Rough figures, taken from calculations and perturbed at random.

Approximate HSE06 E(6-/7-) - E_VBM for Si on Hf's site next to Ta on Hf's site in HfO2 (Pca21) (remark: some electrons of Si_Hf–Ta_Hf(-6) may be the host's own; Si_Hf–Ta_Hf(-6) may not be converged; some electrons of Si_Hf–Ta_Hf(-7) may be the host's own; Si_Hf–Ta_Hf(-7) may not be converged; the host may rearrange around Si_Hf–Ta_Hf(-6)): about 5.56 eV.
Note that the approximate r2SCAN E(+/0) - E_VBM for a Re_W-V_S pair in 2H-WS2 is -0.19 eV.
Approximate r2SCAN predicts the E(2+/+) - E_VBM for a Sb_Si-N_i pair in Si to be about -0.2 eV.
Going by approximate HSE06, the E(+/0) - E_VBM for Sn on Ga's site next to a vacancy of Ga in wurtzite GaN (P63mc) should be 0.57 eV.
For a Si_Al-V_Al pair in sapphire (Al2O3) (remark: Si_Al–v_Al can rearrange into a lower defect), the approximate HSE06 E(+/0) - E_VBM is 0.62 eV.
Estimated E(2+/+) - E_VBM for As on N's site next to As on N's site in wurtzite GaN (P63mc) (approximate r2SCAN): about 0.48 eV.
Result for a Hf_Al center in θ-Al2O3, approximate HSE06 level, E(+/0) - E_VBM: 5.98 eV.
If approximate HSE06 is used for a Si_Hf center in HfZrO4 (Pc, chemically ordered alloy), the resulting E(+/0) - E_VBM is 0.61 eV.
For reference, the approximate PBE0 E(0/-) - E_VBM for an Al_Ge-Al_Ge pair in argutite (GeO2) is about 0.69 eV.
For a Mg_Si-Li_i pair in quartz (SiO2) (P3221), the E(+/0) - E_VBM at the approximate r2SCAN level of theory is about 0.0 eV.
